Neural-network predictions for possibly hypothetical materials (not calculations).

[ML-r2SCAN+rVV10] Pm-3m Ba3SnO(110) on I4/mmm La2O2Te(101) (remark: this method failed a lab check): work of separation per unit area = 0.97 J/m2
[ML-r2SCAN+rVV10] NiSb2(010) [Pnnm]/LuS(100) [Fm-3m] (remark: this method failed a lab check): work of separation per unit area = 1.40 J/m2
[ML-r2SCAN+rVV10] PtAl(100) [P2_13]/Y3TaO7(100) [C222_1] (remark: this method failed a lab check): work of separation per unit area = 1.51 J/m2
[ML-r2SCAN+rVV10] Pmc21 AlGaN2(100) [wurtzite (11-20)] on Pm-3m AuZn(110) (remark: this method failed a lab check): work of separation per unit area = 1.82 J/m2
[ML-r2SCAN+rVV10] Si(111) [Fd-3m]/Ca2ZnN2(001) [I4/mmm] (remark: this method failed a lab check): work of separation per unit area = 1.53 J/m2
[ML-r2SCAN+rVV10] ZrC(100) [Fm-3m]/Ti3Al(0001) [P6_3/mmc] (remark: this method failed a lab check): work of separation per unit area = 3.22 J/m2
[ML-r2SCAN+rVV10] Zr(0001) [P6_3/mmc]/Dy2O3(110) [Ia-3] (remark: this method failed a lab check): work of separation per unit area = 1.83 J/m2
[ML-r2SCAN+rVV10] TiAl3(001) [I4/mmm]/Ar(111) [Fm-3m] (remark: this method failed a lab check): work of separation per unit area = 0.13 J/m2
[ML-r2SCAN+rVV10] Pm-3m Pd3Sn(100) on I-42d CdGeAs2(110) (remark: this method failed a lab check): work of separation per unit area = 2.49 J/m2
[ML-r2SCAN+rVV10] P63/mmc MoSe2(0001) on Pm-3m FeNi3(110) (remark: this method failed a lab check): work of separation per unit area = 1.41 J/m2
[ML-r2SCAN+rVV10] InGaSb2(100) [P-4m2] [zincblende (110)]/Pm(0001) [P6_3/mmc] (remark: this method failed a lab check): work of separation per unit area = 2.11 J/m2
[ML-r2SCAN+rVV10] CrSBr(001) [Pmmn]/WS2(0001) [P6_3/mmc] (remark: this method failed a lab check): work of separation per unit area = 0.24 J/m2
[ML-r2SCAN+rVV10] FeCo(110) [Pm-3m]/HfGeTe4(010) [Cmc2_1] (remark: this method failed a lab check): work of separation per unit area = 1.32 J/m2
[ML-r2SCAN+rVV10] KYS2(10-14) [R-3m]/HfSiO4(100) [I4_1/amd] (remark: this method failed a lab check): work of separation per unit area = 0.80 J/m2
[ML-r2SCAN+rVV10] ZrO2(001) [P4_2/nmc]/BaTe(100) [Fm-3m] (remark: this method failed a lab check): work of separation per unit area = 0.63 J/m2
[ML-r2SCAN+rVV10] BaMg2As2(0001) [P-3m1]/BP(110) [F-43m] (remark: this method failed a lab check): work of separation per unit area = 0.74 J/m2